ZnGa2O5 [Cmcm] was studied in ML-r²SCAN+U, where its zero point energy equals 67 meV/atom.